Values estimated by a neural network for possibly hypothetical materials (not first-principles results).

We ran ML-RPBE on a (100) slab of Ba-Lu-Ga compound BaLuGa₂ (F-43m, cubic) and found that its E_ad of O using RPBE is -1.98 eV.
When a (100) slab of Ge₂TePd₇ (Cmce, orthorhombic) is calculated with an ML model of the study of adsorption in HSE06+D4 (starting from r2SCAN's structures), the HSE06-D4 adsorption energy of HCOO is -0.98 eV.
We ran ML-RPBE on a (01-11) slab of Hf₁₅Sb₂P₅C₃N₅ (P-3m1, trigonal) and found that its E_ad of O using RPBE is -1.80 eV.
We ran ML-r2SCAN meta-GGA on the (111) surface of Ag5PtVSi2 (Pm) and found that its adsorption energy E_ads of H at the r2SCAN level is -0.44 eV.
When the (102) surface of ZnSnP2 (I-42d) is calculated with an ML model of the study of adsorption in HSE06+D4 (starting from r2SCAN+rVV10's structures), the E_ads(S) from HSE06+D4 is -0.32 eV.
We ran ML-r2SCAN meta-GGA on a (100) slab of Au₂Mo₅₂Ga₃U₂Sr (Pm, monoclinic) and found that its adsorption energy E_ads of H at the r2SCAN level is -0.79 eV.
We ran ML-r2SCAN meta-GGA on a (21-30) slab of nickel platinum telluride NiPt₄Te₈ (P3m1, trigonal) and found that its DFT-r2SCAN OH adsorption energy is 0.43 eV.
When the (112) surface of Ba2Pd3AuTl2In2 (P-4m2) is calculated with ML-RPBE, the E_ad of O using RPBE is 0.26 eV.